Machine-learning estimates for real and hypothetical materials (not simulated directly).

crystal; space group; case; theory; surface energy σ [J/m^2]
(311)-oriented Ag5Se8 surface; No. 216; -; ML-DFT-r2SCAN; 0.24
(10-11)-oriented BaMg3Zn2 surface; No. 191; -; ML-DFT-r2SCAN; 0.70
(112)-oriented sodium hexafluoroarsenate surface; No. 132; -; ML-r2SCAN+U+rVV10; 0.23
(10-1)-oriented BaBiTe2F7 surface; No. 6; -; ML-DFT-r2SCAN; 0.20
(10-19)-oriented La2PtInGaAs3 surface; No. 187; -; ML-r2SCAN+rVV10; 1.04
(0001)-oriented Li3TlW2O8 surface; No. 164; -; ML-DFT-r2SCAN; 0.21
(101)-oriented MgMnCu4Al2 surface; No. 141; -; ML-DFT-r2SCAN; 1.55
(101)-oriented Cs2TiI2Cl4 surface; No. 139; -; ML-r2SCAN+rVV10; 0.20
Sr2Cu4AlGe3; P-4m2; (001) surface; ML-DFT-r2SCAN; 1.13
(110)-oriented La3CdIr4C14 surface; No. 5; -; ML-DFT-r2SCAN; 1.03
(001)-oriented Os2Sn3 surface; No. 116; -; ML-DFT-r2SCAN; 1.63
Sn6BaBi3; R-3m; (10-14) surface; ML-DFT-r2SCAN; 0.34
(10-11)-oriented Sc4Hf3N8 surface; No. 166; -; ML-DFT-PBEsol; 1.83
Ca3VO6; Cmc21; (023) surface; ML-r2SCAN+rVV10; 0.81
(131)-oriented PtInGe surface; No. 64; -; ML-DFT-r2SCAN; 0.93
(001)-oriented TmFe3Ni6Ge3 surface; No. 139; -; ML-DFT-r2SCAN; 1.70